ML estimates for known or invented materials:

[ML-HSE06] monoclinic ZnAs₂, O(As) defect (remark: further charges may be stable): (+/0) defect level above the top of the valence band = 0.14 eV